In place of calculations or measurements, all entries below give a machine-learned model's estimate of what the named method would yield. Some random noise has been added.

As for a complex of one Cr atom in an interstitial position and one Ta atom in an interstitial position at nearest-neighbour separation in SnO2 (P42/mnm), the neutral-pair binding energy with ML-estimated HSE06 comes out at about 0.1 eV.
ML-estimated HSE06 predicts the pair binding energy for the nearest-neighbour configuration of a single Mn atom replacing Si and substitutional Nb on the Si site in Si (Fd-3m) (remark: all defects neutral) to be about 2.77 eV.
The ML-estimated r2SCAN+rVV10 functional places the relaxed adhesion energy (work per area to split the interface, minimized over which surface keeps the impurity) for a layer of Au(111) on a substrate of O-ended PtCoO2(0001) (delafossite structure) with 8.3 atoms of B per square nanometre sandwiched between them (remark: this method has passed no lab check, and failed one on pairs that react) at 2.20 J/m2.
If you need the pair binding strength (energy by which the neutral pair lies below its separate neutral constituents) for the nearest-neighbour configuration of Ru at an interstitial site and S occupying one Si site in silicon, ML-estimated HSE06 gives 0.8 eV.
Question: For SiGe, ordered as zinc blende (the real alloy is random) with Br occupying one Si site sitting right next to Cu at a site normally held by Ge, what is the binding energy (neutral pair relative to its separate neutral parts, positive if bound) in ML-estimated HSE06? Answer: about 2.5 eV.
According to ML-estimated HSE06, the pair binding energy (neutral charge states, negative if unbound) for a single Cl interstitial directly beside the Na_i defect in SnO equals 0.6 eV.
The ML-estimated HSE06 value of the binding energy (cost of moving the two defects far apart, all species neutral) for Li on the Si sublattice as a nearest neighbour of the Pd_Si substitutional defect in silicon is 2.24 eV.
The ML-estimated r2SCAN value of the segregation energy (final minus initial energy as the dopant leaves the semiconductor interior for the best interface site) for an extra Cl atom between lattice sites at the Ni3Ge (Cu3Au type)/Si(001) interface (remark: an idealized interface) is -2.9 eV.
[ML-estimated HSE06] The neutral-pair binding energy for the 1NN complex of one S atom in place of a host O atom with an extra Sc atom between lattice sites in rutile SnO2 is 0.1 eV.
For the pairing energy (isolated neutral defects minus neutral pair, positive if bound) for Cu2O containing a single Sb atom replacing O and a single As atom replacing O as nearest neighbours, the ML-estimated HSE06 value is about -0.26 eV.
With exchange and correlation described by ML-estimated HSE06, the binding energy (neutral pair relative to its separate neutral parts, positive if bound) for the 1NN complex of interstitial Mn with the Ti-on-Ge substitution in rutile GeO2 is 1.6 eV.
